Estimates, from a fitted model

For each compound: ML-estimated bulk modulus [GPa]; ML-estimated Debye θ [kelvins]; ML-estimated total thermal conductivity [W/m·K]; ML-estimated shear modulus [GPa]; ML-estimated average atomic volume [Å³ per atom]
Ta2SnN is 204 270 22.8 71 15.1
Rh5As4 is 169 300 5.7 64 15.3
AgBrCaO is 51 220 2.05 18.5 21
Cr2SiS4 is 47.2 350 2.11 32.8 18.6
PbIrO2I is 58 180 1.85 27.7 19.8
MgAu2 (space group P63/mmc) is 107 190 114 27.2 17.2
AgAlO4Si is 83 400 2.05 31.3 13.5
TbAu3C3 is 102 210 11.0 34.6 16.0